Machine-learning estimates, not calculations

We ran surrogate DFT-r2SCAN on interstitial nickel (Ni(i)) diffusion in La2O3 [P-3m1] (hexagonal, +1 charge state) and found that its migration barrier is 0.66 eV.
We ran ML-estimated DFT-HSE06 on interstitial vanadium diffusion in Ge (neutral) and found that its migration barrier is 0.95 eV.
We ran estimated DFT-HSE06 on interstitial hafnium (Hf(i)) diffusion in WSe2 [P63/mmc] (bulk 2H, +4 charge state) and found that its migration barrier is 1.57 eV.
When interstitial chromium (Cr(i)) diffusion in Si (neutral) is calculated with ML-predicted DFT-HSE06, the migration barrier is 0.96 eV.
We ran surrogate DFT-r2SCAN on hafnium-vacancy-assisted migration of hafnium-site arsenic in HfO2 [Pca21] (polar orthorhombic, -3 charge state) and found that its migration barrier is 3.01 eV.
When interstitial copper (Cu(i)) diffusion in ZrO2 [P21/c] (monoclinic, neutral) is calculated with estimated DFT-HSE06, the migration barrier is 1.85 eV.
When oxygen-vacancy-assisted migration of oxygen-site nitrogen in GeO2 [P42/mnm] (rutile, -1 charge state) is calculated with estimated DFT-r2SCAN, the migration barrier is 4.24 eV.
We ran ML-DFT-r2SCAN on S migration by the vacancy mechanism in Y2O3 [Ia-3] (bixbyite, on O's site, paired with a vacancy of O, charge +2) and found that its migration barrier is 1.87 eV.
When Ge migration by the interstitial mechanism in Sc2O3 [Ia-3] (bixbyite, charge +4) is calculated with estimated DFT-r2SCAN, the migration barrier is 2 eV.
When Te migration by the interstitial mechanism in Si2N2O [Cmc21] (orthorhombic, charge +2) is calculated with ML-DFT-HSE06, the migration barrier is 1.05 eV.
When P migration by the interstitial mechanism in Cu2O [Pn-3m] (cuprite, charge +5) is calculated with surrogate DFT-HSE06, the migration barrier is 1.51 eV.
We ran surrogate DFT-r2SCAN on carbon-vacancy-assisted migration of carbon-site lutetium in TiC [Fm-3m] (rock-salt) and found that its migration barrier is 5.33 eV.